Estimates, from a fitted model

Table. ML-estimated θ_D [kelvin].
Ba$_{2}$YCu$_{2.91}$Ni$_{0.09}$O$_{6.85}$ 400
RbCdAs 192
Fe₂CeMn₅Si₄Ge 500
YbAgPt$_{4}$ 242
Ru$_{9}$Ag$_{7}$As$_{8}$ 275
Mn$_{2.3}$Ni$_{0.7}$Ge 395
BaNi$_{2}$Al$_{9}$ 429
Mn3Sb2Te6 163
CaYGe4N7 536
Zn$_{0.2}$Co$_{0.8}$ 398
Na$_{3}$CoSe$_{2}$ClO$_{6}$ (No. 203) 323
ZrAu(InSe3)2 178
TaReB 433
SmTi 214
Rb$_{2}$Sb$_{3}$H$_{5}$S$_{3}$ 153
Li$_{3}$Ca$_{3}$Pt$_{4}$N$_{4}$ 285
Zr$_{0.97}$Co$_{0.03}$As$_{1.4}$Se$_{0.5}$ 352
Y$_{3}$Co$_{5}$O$_{12}$ 563
Ge$_{7}$Se$_{3}$ 245
B3Ir 489
NdZnGe 320
Tb2CrPd2 208
HoIr$_{2}$Ge$_{0.08}$Si$_{1.92}$ 323
SrMn$_{2}$Bi$_{2}$ 185
Ba$_{2}$CuTe$_{0.5}$W$_{0.5}$O$_{6}$ 351
NbSbS 337
BaCo$_{13}$ 365
Sr3Cr2(GeO4)3 510
CaSbPt 243
TmGe₃Pt 259
CrAsS 346
NaHoSi 316